Surrogate-model predictions for known or invented materials (not simulated directly)

Task: estimate the ML-DFT (r2SCAN) result for the amorphous SiO<sub>2</sub>/HfO<sub>2</sub> interface modified by an oxide layer of 50 at.% Cs and 50 at.% Sc on a cation basis (remark: a learned potential made the glass; this method failed a lab check; the HfO2 is largely crystalline).
Answer: threshold voltage shift ΔV<sub>th</sub> -1.09 V

Task: estimate the ML-DFT (r2SCAN) result for amorphous SiO2/HfO2 with an oxide layer of 75% Pb and 25% W (remark: a learned potential made the glass; this method failed a lab check; the HfO2 is largely crystalline).
Answer: threshold voltage shift ΔV<sub>th</sub> -0.73 V

Q: What does ML-DFT (r2SCAN) give for amorphous SiO2/HfO2 with an oxide layer of 75% Gd and 25% In (remark: a learned potential made the glass; this method failed a lab check; the HfO2 is largely crystalline)?
A: The threshold voltage shift ΔV<sub>th</sub> is -0.37 V.

Q: What does ML-DFT (r2SCAN) give for the amorphous SiO<sub>2</sub>/HfO<sub>2</sub> interface modified by an oxide layer of 75 at.% Ba and 25 at.% Ra on a cation basis (remark: a learned potential made the glass; this method failed a lab check; the HfO2 is largely crystalline)?
A: The threshold voltage shift ΔV<sub>th</sub> is -1.32 V.

Q: What does ML-DFT (r2SCAN) give for the amorphous SiO<sub>2</sub>/HfO<sub>2</sub> interface modified by an oxide layer of 75 at.% V and 25 at.% Dy on a cation basis (remark: a learned potential made the glass; this method failed a lab check; the HfO2 is largely crystalline)?
A: The threshold voltage shift ΔV<sub>th</sub> is -0.21 V.

Task: estimate the ML-DFT (r2SCAN) result for the amorphous SiO<sub>2</sub>/HfO<sub>2</sub> interface modified by an oxide layer of 50 at.% Sc and 50 at.% Ti on a cation basis (remark: a learned potential made the glass; this method failed a lab check; the HfO2 is largely crystalline).
Answer: threshold voltage shift ΔV<sub>th</sub> -0.07 V

Task: estimate the ML-DFT (r2SCAN) result for the amorphous SiO<sub>2</sub>/HfO<sub>2</sub> interface modified by an oxide layer of 75 at.% Sm and 25 at.% Sr on a cation basis (remark: a learned potential made the glass; this method failed a lab check; the HfO2 is largely crystalline).
Answer: threshold voltage shift ΔV<sub>th</sub> -0.71 V

Q: What does ML-DFT (r2SCAN) give for the amorphous SiO<sub>2</sub>/HfO<sub>2</sub> interface modified by an oxide layer of 50 at.% Ac and 50 at.% Sr on a cation basis (remark: a learned potential made the glass; this method failed a lab check; the HfO2 is largely crystalline)?
A: The threshold voltage shift ΔV<sub>th</sub> is -0.92 V.

Q: What does ML-DFT (r2SCAN) give for amorphous SiO2/HfO2 with an oxide layer of 50% Ag and 50% W (remark: a learned potential made the glass; this method failed a lab check; the HfO2 is largely crystalline)?
A: The threshold voltage shift ΔV<sub>th</sub> is -0.68 V.

Task: estimate the ML-DFT (r2SCAN) result for amorphous SiO2/HfO2 with an oxide layer of 50% Ca and 50% W (remark: a learned potential made the glass; this method failed a lab check; the HfO2 is largely crystalline).
Answer: threshold voltage shift ΔV<sub>th</sub> -0.49 V

Task: estimate the ML-DFT (r2SCAN) result for amorphous SiO2/HfO2 with an oxide layer of 75% Cs and 25% Be (remark: a learned potential made the glass; this method failed a lab check; the HfO2 is largely crystalline).
Answer: threshold voltage shift ΔV<sub>th</sub> -1.91 V

Q: What does ML-DFT (r2SCAN) give for the amorphous SiO<sub>2</sub>/HfO<sub>2</sub> interface modified by an oxide layer of 75 at.% Tb and 25 at.% Sc on a cation basis (remark: a learned potential made the glass; this method failed a lab check; the HfO2 is largely crystalline)?
A: The threshold voltage shift ΔV<sub>th</sub> is -0.36 V.